| compound | method | barrier height ΦBn [eV] |
|---|---|---|
| film of Bi (0001) on polar orthorhombic hafnia-structured ZrO2 (110) | ML-r²SCAN+rVV10 with HSE06 band edges | 2.56 |